These notes report only estimates from a machine-learned model of what the named methods would give, not calculations or measurements. Some random noise has been added.

[surrogate r2SCAN] The interfacial dopant segregation energy for an extra Co atom between lattice sites at the boundary between Si(111) and a film of Os (remark: an idealized interface) is about -2.20 eV.
[surrogate r2SCAN] The energy of segregation (dopant at the optimal interface site minus dopant in the semiconductor) for Sn on a host lattice site at the plane of contact between Tl (hcp) and Si(001) (remark: an idealized interface) is about -0.6 eV.
We report the surrogate r2SCAN best-site segregation energy for an interstitial Nb atom at the interface of Rh2Ge (Co2Si type) on Si(001) (remark: an idealized interface) as -2.16 eV.
Surrogate r2SCAN predicts the best-site segregation energy for an interface between PdSn3 and Si(110) containing the Na_i defect (remark: an idealized interface) to be -1.63 eV.
Going by surrogate r2SCAN, the segregation energy (negative when the best interface site is more stable than a site inside the semiconductor) for an interface between LaRh3 and Si(111) containing an interstitial Au atom (remark: an idealized interface) should be -2.64 eV.
The entry for the B_Si substitutional defect at an interface site in the Sr/SiGe(001) stack (remark: an idealized interface) records the surrogate r2SCAN best-site segregation energy (interface minus semiconductor interior) as -0.27 eV.
